Estimates only: a machine-learned model predicted what each named method would give, and no value below is a calculation or measurement. Some random noise has been added.

The table lists the ML-estimated r2SCAN segregation energy per atom (most stable interface position minus a position inside the semiconductor) for an interstitial Ru atom sitting between the amorphous Sc0.9Hf0.1O1.55 film and the Si(001) surface (remark: an idealized interface; a learned potential made the glass) as -0.13 eV.
When the N-on-Si substitution sitting between the Al film and the SiGe(001) surface (remark: an idealized interface) is treated with ML-estimated r2SCAN, the interface segregation energy (referenced to the dopant inside the semiconductor, negative if the best interface site attracts it) is -0.6 eV.
The ML-estimated r2SCAN data give the interface segregation energy (referenced to the dopant inside the semiconductor, negative if the best interface site attracts it) for Bi at a site normally held by Si at the buried interface of Hf5Ge3-covered Si(110) (remark: an idealized interface) as about -1.3 eV.
The segregation energy (final minus initial energy as the dopant leaves the semiconductor interior for the best interface site) that ML-estimated r2SCAN assigns to an interstitial Fe atom at the interface that Ge(110) forms with La (remark: an idealized interface) is -2.7 eV.
Density functional theory with ML-estimated r2SCAN puts the segregation energy per atom (most stable interface position minus a position inside the semiconductor) for Si substituting for Ge at the boundary between Ge(110) and a film of W (bcc) (remark: an idealized interface) at -0.6 eV.
Property: interface segregation energy; system: Ag at an interstitial site in the interfacial region of Pt2Si/Si(110) (remark: an idealized interface); ML-estimated r2SCAN value: -1.50 eV.
ML-estimated r2SCAN+rVV10 puts the work of adhesion (energy per area to part the interface into relaxed surfaces, leaving the impurity where the energy is lower) for the Mo(110)/Ti-ended tetragonal perovskite-type PbTiO3(100) interface with an amount of Al equivalent to 0.78 ML (remark: this method failed a lab check: a work of adhesion's change between two substrates) at 1.98 J/m².
ML-estimated HSE06 predicts the total complex binding energy (summed formation energies of the neutral constituents minus that of the neutral cluster) for the Al3BeV complex in Ge to be 2.1 eV.
The table lists the ML-estimated HSE06 total neutral-cluster binding energy for the dopant-decorated vacancy CSe2V in germanium as 4.37 eV.
The ML-estimated HSE06 value of the capture energy (drop in energy on adding one neutral interstitial to the neutral cluster) for interstitial Ru bound to the vacancy-centred Be4V cluster in Si (Fd-3m) is 2.7 eV.
ML-estimated r2SCAN puts the relaxed separation work (lower of the values for leaving the impurity on the film or on the substrate) for HfO2(001) (tetragonal zirconia structure) covered first with 0.75 ML of B and then with Rh(111) (remark: not checked against measurements) at 1.6 J/m2.
The best-site segregation energy obtained with ML-estimated r2SCAN for a single O interstitial at the plane of contact between Pt and Si(111) (remark: an idealized interface) is about -0.9 eV.
With the ML-estimated r2SCAN functional, the interface segregation energy for Au at an interstitial site located at the Si(001)/BaSi boundary (remark: an idealized interface) works out to about -2.88 eV.
Method: ML-estimated HSE06; property: defect-defect binding energy; structure: SiGe with a single Sr atom replacing Si sitting right next to the Zn-on-Ge substitution (remark: all defects neutral); value: 2.0 eV.
The entry for the Sb(0001)/MnP-type NiSi(011) boundary decorated with 6.0e14 atoms/cm² of H (remark: not checked against measurements) records the ML-estimated r2SCAN relaxed interfacial work of separation as about 0.14 J/m².
The ML-estimated r2SCAN+rVV10 prediction for the relaxed work of separation (cost per unit area of detaching the film, with the impurity on the more favourable face) of Sb(0001)/CoSi2(110) (fluorite structure) with Mg at 1.71 monolayer coverage between film and substrate (remark: this method has passed no lab check, and failed one on pairs that react) is 1.3 J/m².
The value we adopt for the ML-estimated r2SCAN best-site segregation energy (interface minus semiconductor interior) of the Ca5Ge3/Ge(001) interface with Be on the Ge sublattice (remark: an idealized interface) is -1.05 eV.
